Estimates for ideal, clean interfaces

## Ca₂Sn(001) (Pnma)/LaCuOSe(101) (P4/nmm) interface
surrogate r²SCAN+rVV10 results
interface separation energy: 1.1 J/m^2

## Li(110) (Im3̄m)/MoTe₂(001) (P2₁/m) interface
surrogate r²SCAN+rVV10 results
interface separation energy: 1.3 J/m^2

## YB₁₂(111) (Fm3̄m)/ScB₂(101̄1) (P6/mmm) interface
surrogate r²SCAN+rVV10 results
interface separation energy: 4.5 J/m^2

## BaSnO₃(110) (Pm3̄m)/SrZrN₂(101̄4) (R3̄m) interface
surrogate r²SCAN+rVV10 results
interface separation energy: 1.5 J/m^2

## Mo₂N(001) (I4₁/amd)/MgCu₂(100) (Fd3̄m) interface
surrogate r²SCAN+rVV10 results
interface separation energy: 2.8 J/m^2

## TaN(100) (Fm3̄m)/LuRh₂(110) (Fd3̄m) interface
surrogate r²SCAN+rVV10 results
interface separation energy: 3.2 J/m^2

## Pm-3n W(111) on Pm-3m NiAl(110)
surrogate r²SCAN+rVV10 results
interface separation energy: 4.3 J/m^2

## I4/mmm Sr2TiO4(001) on P4/nmm NdSF(001)
surrogate r²SCAN+rVV10 results
interface separation energy: 0.9 J/m^2

## YPO₄(100) (I4₁/amd)/Ba₂ZrO₄(110) (I4/mmm) interface
surrogate r²SCAN+rVV10 results
interface separation energy: 1.4 J/m^2

## W(110) (Im3̄m)/SrTiN₂(001) (P4/nmm) interface
surrogate r²SCAN+rVV10 results
remark: this method failed a lab check: work of separation
interface separation energy: 1.2 J/m^2

## Cu₂SnTe₃(101) (Imm2)/HfO₂(101) (P4₂/nmc) interface
surrogate r²SCAN+rVV10 results
remark: this method failed a lab check: work of separation
interface separation energy: 0.6 J/m^2

## Ti₂AlN(101̄0) (P6₃/mmc)/Mo(100) (Im3̄m) interface
surrogate r²SCAN+rVV10 results
interface separation energy: 2.6 J/m^2